{"formula": "Nb1 S4 Zr2", "sg": "Cmce", "xc": "ML-hybrid DFT (HSE06)", "predicted band gap [eV]": 0.00}
{"formula": "In4SnSe7", "sg": "Pmn21", "xc": "ML-hybrid DFT (HSE06)", "predicted band gap [eV]": 2.17}
{"formula": "Er1 O9 Ta3", "sg": "P3̄m1", "xc": "ML-hybrid DFT (HSE06)", "remark": "4f levels left out", "predicted band gap [eV]": 4.85}
{"formula": "Na2PtRh2O6", "sg": "C2/m", "xc": "ML-hybrid DFT (HSE06)", "predicted band gap [eV]": 3.25}
{"formula": "Cd1 Hf1 O8 Ta2", "sg": "C2/m", "xc": "ML-hybrid DFT (HSE06)", "predicted band gap [eV]": 4.94}
{"formula": "Li2GdLuSi4O12", "sg": "P21/c", "xc": "ML-hybrid DFT (HSE06)", "predicted band gap [eV]": 6.84}
{"formula": "Be4 K6 O12 Pa1 Ta1", "sg": "Pmm2", "xc": "ML-hybrid DFT (HSE06)", "predicted band gap [eV]": 4.74}
{"formula": "ClCr2Te4", "sg": "Fd-3m", "xc": "ML-hybrid DFT (HSE06)", "predicted band gap [eV]": 0.00}